Approximate values: calculated results with some random noise added.

Our approximate r2SCAN estimate of the lowest energy found relative to the nearest-neighbour configuration for defects 4.7 Å apart in charge state 0 for a defect pair of Si replacing As and Si replacing Ga in zinc-blende gallium arsenide (F-43m) is about 0.27 eV.
Property: bulk-to-site segregation energy; system: substitutional Al on Si site 2 (1 Ti, 2 Ge and 2 Si neighbors) in plane 1 of the amorphous Ti0.50(Si,Ge)0.50/Si0.5Ge0.5 interface (sample 9); approximate HSE06+SOC value: about -1.1 eV.
Note on Ti3SiC2 on InAs(001) (remark: this method failed a lab check: a barrier's change between two contacts on one III–V crystal; this method failed a lab check: a barrier's change between two nitrides or other such compounds on Si or Ge): Schottky barrier to the valence band with approximate r2SCAN with HSE06 band edges is about 0.7 eV.
Note on As replacing Ge in rutile germania: metastable ε(0/−) − E_v with approximate PBE0 is about 3.62 eV.
For the lowest energy found relative to the nearest-neighbour configuration for defects 5.45 Å apart in charge state -2 of Mg on Ga's site next to Zn on Ga's site in zinc-blende GaP (F-43m), approximate r2SCAN yields -0.01 eV.
This section concerns the Ag(Tl) alloy at 900 K, whose Gibbs energy of GB segregation in approximate r2SCAN is -0.19 eV.
Approximate r2SCAN | the B–vacancy pair moving on the Si sublattice in diamond-cubic silicon (Fd-3m, neutral, unpaired electrons: 1) | energy of the highest saddle point for an impurity jump | 2.2 eV
